{"formula": "La2Nb2Ge2Rh", "sg": "I4/mmm, tetragonal", "xc": "ML-r²SCAN", "mean imaginary part of the interband dielectric function from 800 to 2500 nm": 27.7}